- tetragonal MgNb5Sb2 [I4/mcm], (001) surface plane: ML-r²SCAN electron work function 3.68 eV